# Properties predicted by machine learning for materials that may not exist (not calculations)

formula; space group; functional; reflectivity at 550 nm [%]
CoOTe; Pmn2_1, No. 31; ML-r2SCAN; 45.2
Ag2GePt2; R-3m, No. 166; ML-r2SCAN; 56.3
Ag4Fe3InLa2; P-4m2, No. 115; ML-r2SCAN; 56.4
Au5Ca2Si2V; P4/mbm, No. 127; ML-r2SCAN; 52.6
AuIn2La8; R3m, No. 160; ML-r2SCAN; 64.4
AgPdY2; P2_1/m, No. 11; ML-r2SCAN; 51.5
Al2GePt; Cmcm, No. 63; ML-r2SCAN; 56.5
Mn2Pt9W; P4/mmm, No. 123; ML-r2SCAN; 63.5
Ga2Ge2Sr3; Immm, No. 71; ML-r2SCAN; 43.6
CoNaTe2; R-3m, No. 166; ML-r2SCAN+rVV10; 39.3
AlLa7Rh7Zn19; Pmmn, No. 59; ML-r2SCAN; 56.3
Cu2Ni5Zn6; I-43m, No. 217; ML-r2SCAN; 56.2
Ti2Cu3In3; P2/m; ML-r2SCAN; 48.5
CaFe4Pt; Pmma; ML-r2SCAN; 54.8
CuLi2Sn; F-43m, No. 216; ML-r2SCAN; 39.8
YAu2Ga; Pm; ML-r2SCAN; 58.3
Cu4In6Y; I-42m, No. 121; ML-r2SCAN; 69.6
Ba2ReRh4W3; I4/mmm, No. 139; ML-r2SCAN; 51.7
Y5RuAu4; P4/mmm; ML-r2SCAN; 44.0
Al5Pd2Sc; Immm, No. 71; ML-r2SCAN; 59.8
As2GaSeZr4; P-6m2, No. 187; ML-r2SCAN; 45.1
InPd2Rh; Imm2, No. 44; ML-r2SCAN; 61.1
ThCr2Si2-type Ir2LaSi2; -; ML-r2SCAN; 42.9
La2Al4Si4Ag; Immm; ML-r2SCAN; 55.4